# Properties predicted by machine learning (not calculations)

We ran ML-r2SCAN+rVV10 on the (10-17) surface of Ba4CaTe5 (R-3m) (from the bulk band edges) and found that its ionization energy is 4.55 eV.